Properties predicted by machine learning

According to ML-r2SCAN, CsAcV4O12 in P-1 has a m$_h$* of 12.9 m0.
At the ML-r2SCAN level, rhombohedral RuCaF$_6$ in R$\bar{3}$m shows a m$_h$* of 17.5 m0.
At the ML-r2SCAN level, trigonal Cd$_2$O$_2$H$_2$ICl in P3m1 shows a m$_h$* of 1.12 m0.
According to ML-r2SCAN, triclinic ZrTh$_2$Ca$_2$SrP$_6$ in P$\bar{1}$ has a m$_h$* of 0.62 m0.
According to ML-r²SCAN+U, tetragonal MoSnGaO$_6$ in P4$_2$nm has a m$_h$* of 5.7 m0.
According to ML-r2SCAN, Ag3LaSe3 in R-3 has a m$_h$* of 0.92 m0.
According to ML-r2SCAN, orthorhombic Ga$_4$CaS$_7$ in Pmn2$_1$ has a m$_h$* of 2.17 m0.
According to ML-r²SCAN+rVV10, monoclinic Tl$_2$SbCl$_5$ in C2 has a m$_h$* of 1.00 m0.